Compound	Method	Electron barrier [eV]
LaPO4(010) (monazite type)/Sb(0001) interface	ML-r2SCAN+rVV10 with HSE06 band edges	3.91
CeO2(111) (fluorite type)/Ta(110) interface	ML-r2SCAN+rVV10 with HSE06 band edges	0.65
MgO(001) (rock salt type)/Ca(111) interface	ML-r2SCAN+rVV10 with HSE06 band edges	2.08
CuAu(101) on BaF2(111) (fluorite structure)	ML-r2SCAN+rVV10 with HSE06 band edges	3.85
Re(0001) on CeO2(110) (fluorite structure)	ML-r2SCAN+rVV10 with HSE06 band edges	0.71
Ta2O5(100) (B-type pentoxide type)/Ni(001) interface	ML-r2SCAN+rVV10 with HSE06 band edges	0.99
YAlO3(100) (orthorhombic perovskite type)/NiAl(110) interface	ML-r2SCAN+rVV10 with HSE06 band edges	3.15
Ti(0001) on HfGeO4(112) (scheelite structure)	ML-r2SCAN+rVV10 with HSE06 band edges	1.88
Al(001) on LaAlO3(10−10) (rhombohedral perovskite structure)	ML-r2SCAN+rVV10 with HSE06 band edges	1.31
YF3(010) (β-YF3 type)/Bi(0001) interface	ML-r2SCAN+rVV10 with HSE06 band edges	3.72
Mg2SiO4(100) (olivine type)/TiAl(101) interface	ML-r2SCAN+rVV10 with HSE06 band edges	2.63
Fe(110) on SiC(110) (zinc blende structure)	ML-r2SCAN+rVV10 with HSE06 band edges	0.49
Mg(0001) on BeAl2O4(100) (olivine structure)	ML-r2SCAN+rVV10 with HSE06 band edges	3.92
LiGaO2(010) (β-NaFeO2 type)/CuAu(101) interface	ML-r2SCAN+rVV10 with HSE06 band edges	1.99
BaF2(111) (fluorite type)/Zn(0001) interface	ML-r2SCAN+rVV10 with HSE06 band edges	3.26
SiO2(111) (α-cristobalite structure)/Ag(111) interface	ML-r2SCAN+rVV10 with HSE06 band edges	4.79